Machine-learning estimates, not calculations

Formula & Space group & System & Functional & Result \\
\hline
litharge-type SnO & - & nearest-neighbour configuration of As substituting for O and an interstitial K atom & ML-estimated HSE06 & binding energy with pair and constituents neutral 1.04 eV \\
4H-SiC & - & Sc-on-Si substitution adjacent to Cl substituting for C & ML-predicted HSE06 & binding energy (positive if they attract) (Cl_C(+2) + Sc_Si(-1) → Cl_C–Sc_Si(+1)) 1.81 eV \\
monoclinic ZrO2 & P21/c & Ba_Zr-La_Zr complex & ML-predicted HSE06 & binding energy of the pair in charge state -3 -0.09 eV \\
monoclinic HfO2 & P21/c & La-on-Hf substitution paired with an extra N atom between lattice sites at nearest-neighbour distance & ML-predicted HSE06 & binding energy (positive if they attract) (Fermi level at mid-gap) 0.18 eV \\